# Machine-learning estimates for materials that may not exist (not simulated directly)

Formula  Functional  Remark  Energy of formation [eV atom⁻¹]
amorphous Sn82Si12Ga6 oxide  ML-r²SCAN+rVV10  a learned potential made the glass  -1.87
amorphous Zr-Co alloy (49 at.% Co, balance Zr)  ML-r2SCAN  a learned potential made the glass  -0.10
amorphous B95Ga5 oxide  ML-r²SCAN+rVV10  a learned potential made the glass  -2.55
a-Si:H (19 at.% H, ρ = 2.136 g/cm³)  ML-r²SCAN+rVV10  a learned potential made the glass  0.24